Calculated results with some random noise added

AlAs (aluminum arsenide), hydrogen hopping between interstitial positions, q=-1
functional: approximate r²SCAN
migration barrier for 3D percolation: 0.88 eV

Au [Fm-3m], F migration by the interstitial mechanism, fcc
functional: approximate r²SCAN
migration barrier for 3D percolation: 0.44 eV

bixbyite yttria [Ia-3], diffusion of yttrium-site zinc via yttrium vacancies, q=-4
functional: approximate r²SCAN
remark: The guest and the vacancy have formal charges of one sign, so they may repel, and be kept together only by the definition
migration barrier for 3D percolation: 2.73 eV

rutile titania [P4_2/mnm], calcium hopping between interstitial positions, q=+2
functional: approximate r²SCAN
remark: The test that the top is a first-order saddle didn't settle
migration barrier along [0 0 1]: 1.88 eV